Machine-learning estimates for known or invented materials (not simulated directly):

Si$_{1-x}$Ge$_{x}$ (x = 0.25)/Si$_{1-x}$Sn$_{x}$ (x = 0.09375) interface grown on Si(001)
functional: ML-HSE06 with spin–orbit coupling
remark: this method failed a lab check
VBM of Si$_{0.75}$Ge$_{0.25}$ relative to Si$_{0.90625}$Sn$_{0.09375}$: -0.1 eV

Al$_{0.75}$Ga$_{0.25}$As$_{0.5625}$Sb$_{0.4375}$/In$_{0.3125}$Al$_{0.6875}$As$_{0.9375}$P$_{0.0625}$ interface grown on InP(110)
functional: ML-HSE06 with spin–orbit coupling
remark: this method failed a lab check
VBM of Al$_{0.75}$Ga$_{0.25}$As$_{0.5625}$Sb$_{0.4375}$ relative to In$_{0.3125}$Al$_{0.6875}$As$_{0.9375}$P$_{0.0625}$: 0.4 eV

Ge/Al$_{x}$Ga$_{1-x}$As (x = 0.4375) interface grown on Si$_{0.75}$Ge$_{0.25}$(001)
functional: ML-HSE06 with spin–orbit coupling
remark: this method failed a lab check
VBM of Ge relative to Al$_{0.4375}$Ga$_{0.5625}$As: 0.9 eV

In$_{x}$Ga$_{1-x}$As (x = 0.9375)/In$_{x}$Al$_{1-x}$As (x = 0.4375) interface grown on InP(001)
functional: ML-HSE06 with spin–orbit coupling
remark: this method failed a lab check
VBM of In$_{0.9375}$Ga$_{0.0625}$As relative to In$_{0.4375}$Al$_{0.5625}$As: 0.4 eV

In$_{x}$Al$_{1-x}$As (x = 0.625)/In$_{x}$Al$_{1-x}$Sb (x = 0.25) interface grown on InP(001)
functional: ML-HSE06 with spin–orbit coupling
remark: this method failed a lab check
VBM of In$_{0.625}$Al$_{0.375}$As relative to In$_{0.25}$Al$_{0.75}$Sb: -0.8 eV

AlAs$_{1-x}$P$_{x}$ (x = 0.1875)/AlSb interface grown on In$_{0.8125}$Al$_{0.1875}$As(001)
functional: ML-HSE06 with spin–orbit coupling
remark: this method failed a lab check
VBM of AlAs$_{0.8125}$P$_{0.1875}$ relative to AlSb: -0.7 eV

In$_{0.375}$Al$_{0.1875}$Ga$_{0.4375}$As/In$_{0.1875}$Ga$_{0.8125}$As$_{0.875}$Sb$_{0.125}$ interface grown on GaAs(001)
functional: ML-HSE06 with spin–orbit coupling
remark: this method failed a lab check
VBM of In$_{0.375}$Al$_{0.1875}$Ga$_{0.4375}$As relative to In$_{0.1875}$Ga$_{0.8125}$As$_{0.875}$Sb$_{0.125}$: -0.3 eV

In$_{0.5625}$Ga$_{0.4375}$As$_{0.3125}$P$_{0.6875}$/Al$_{x}$Ga$_{1-x}$Sb (x = 0.1875) interface grown on GaAs(110)
functional: ML-HSE06 with spin–orbit coupling
remark: this method failed a lab check
VBM of In$_{0.5625}$Ga$_{0.4375}$As$_{0.3125}$P$_{0.6875}$ relative to Al$_{0.1875}$Ga$_{0.8125}$Sb: -1.2 eV

Al$_{x}$Ga$_{1-x}$As (x = 0.25)/Al$_{0.5625}$Ga$_{0.4375}$As$_{0.625}$P$_{0.375}$ interface grown on GaAs(001)
functional: ML-HSE06 with spin–orbit coupling
remark: this method failed a lab check
VBM of Al$_{0.25}$Ga$_{0.75}$As relative to Al$_{0.5625}$Ga$_{0.4375}$As$_{0.625}$P$_{0.375}$: 0.3 eV

InAs$_{1-x}$P$_{x}$ (x = 0.9375)/In$_{0.125}$Al$_{0.625}$Ga$_{0.25}$As$_{0.375}$Sb$_{0.625}$ interface grown on InP(001)
functional: ML-HSE06 with spin–orbit coupling
remark: this method failed a lab check
VBM of InAs$_{0.0625}$P$_{0.9375}$ relative to In$_{0.125}$Al$_{0.625}$Ga$_{0.25}$As$_{0.375}$Sb$_{0.625}$: -0.7 eV

In0.75Al0.25As/In0.4375Al0.5625Sb on ZnTe(001)
functional: ML-HSE06 with spin–orbit coupling
remark: this method failed a lab check
VBM of In$_{0.75}$Al$_{0.25}$As relative to In$_{0.4375}$Al$_{0.5625}$Sb: -0.7 eV

AlAs0.8125P0.1875/GaP on GaAs(001)
functional: ML-HSE06 with spin–orbit coupling
remark: this method failed a lab check
VBM of AlAs$_{0.8125}$P$_{0.1875}$ relative to GaP: -0.4 eV

In$_{0.5}$Ga$_{0.5}$As$_{0.5}$P$_{0.5}$/In$_{x}$Al$_{1-x}$Sb (x = 0.4375) interface grown on AlAs(001)
functional: ML-HSE06 with spin–orbit coupling
remark: this method failed a lab check
VBM of In$_{0.5}$Ga$_{0.5}$As$_{0.5}$P$_{0.5}$ relative to In$_{0.4375}$Al$_{0.5625}$Sb: -1.1 eV

Ge/In$_{0.0625}$Al$_{0.25}$Ga$_{0.6875}$As interface grown on Al$_{0.75}$Ga$_{0.25}$As(110)
functional: ML-HSE06 with spin–orbit coupling
remark: this method failed a lab check
VBM of Ge relative to In$_{0.0625}$Al$_{0.25}$Ga$_{0.6875}$As: 0.7 eV

AlSb/GaAs$_{1-x}$Sb$_{x}$ (x = 0.8125) interface grown on InP(001)
functional: ML-HSE06 with spin–orbit coupling
remark: this method failed a lab check
VBM of AlSb relative to GaAs$_{0.1875}$Sb$_{0.8125}$: -0.3 eV

In0.0625Al0.75Ga0.1875As0.5625P0.4375/In0.1875Al0.5Ga0.3125P on Ge(110)
functional: ML-HSE06 with spin–orbit coupling
remark: this method failed a lab check
VBM of In$_{0.0625}$Al$_{0.75}$Ga$_{0.1875}$As$_{0.5625}$P$_{0.4375}$ relative to In$_{0.1875}$Al$_{0.5}$Ga$_{0.3125}$P: 0.1 eV